{"formula": "SrCaSnPd", "sg": "P2/m, #10", "xc": "ML-r²SCAN", "ratio of bulk to shear moduli (K/G)": 2.29}
{"formula": "La4In3Sn", "sg": "Fmm2", "xc": "ML-r²SCAN", "E_form (SOC) [eV per atom]": -0.73}
{"formula": "BaCo4InO7", "sg": "P1, #1", "xc": "ML-r2SCAN+U", "constant-volume specific heat (Cv, 298 K) [J g⁻¹ K⁻¹]": 0.439}
{"formula": "chalcopyrite CdSiSb2", "case": "Sn_{Sb} center", "xc": "ML-HSE", "remark": "further charges may be stable", "Ec − ε(0/-) [eV]": 0.83}
{"formula": "La2PtAl3", "sg": "P63/mmc, #194", "xc": "ML-r²SCAN", "interband part of Im ε(ω) at a photon energy of 0.5 eV": 59}
{"formula": "Li5ReTeSO8", "sg": "Cmce, #64", "xc": "ML-r²SCAN", "density of states effective mass for electrons [m_0]": 5.7}
{"formula": "Zn2AlSbO6", "sg": "R3, #146", "xc": "ML-r²SCAN", "largest longitudinal piezoelectric stress constant [C/m2]": 0.59}
{"formula": "RbBi2F8", "sg": "C2/m", "xc": "ML-r²SCAN", "universal elastic anisotropy (AU)": 1.46}